Q: What does ML-r2SCAN+rVV10 give for 1L TiS3 on a Cu(111) electrode?
A: The work of separation without relaxation is 1.35 J m⁻².

Q: What does ML-r2SCAN+rVV10 give for monolayer PtS2 on Ga(010)?
A: The work of separation without relaxation is 0.90 J m⁻².